crystal & method & remark & work of separation [J/m²] \\
\hline
silica (001) [I-42d]/mercuric iodide (001) interface & ML-r2SCAN+rVV10 & this method failed a lab check & 0.7 \\
dicobalt silicide (100)/boron subphosphide (10-11) interface & ML-r2SCAN+rVV10 & this method failed a lab check & 4.3 \\